Rough figures, taken from calculations and perturbed at random

Within approximate r²SCAN, interstitial Sn diffusion in carbon (Fd-3m) (diamond-cubic, q = 0, unpaired electrons: 2) (remark: If the spin changes on the way, to 0 unpaired electrons, the barrier in r2SCAN could be as low as 5.76 eV; If the spin changes on the way, to 0 unpaired electrons, the barrier in HSE06 could be as low as 5.79 eV; In r2SCAN, in the smaller cell, this record's own spin lies at only 5.92 eV at the highest saddle of the path with 0 unpaired electrons) is found to have an Em (3D) of 7.3 eV.